Properties predicted by machine learning for materials that may not exist.

According to ML-HSE06 with spin–orbit coupling, an In0.625Al0.1875Ga0.1875As/InAlP (In content 75%) heterostructure on a (001) GaAs substrate (remark: this method failed a lab check) has a conduction band lineup (In0.75Al0.25P measured from In0.625Al0.1875Ga0.1875As) of 0.5 eV.
According to ML-HSE06 with spin–orbit coupling, InAs/AlAs0.625Sb0.375 on In0.625Al0.375As(001) (remark: this method failed a lab check) has a conduction band lineup (AlAs0.625Sb0.375 measured from InAs) of 1.0 eV.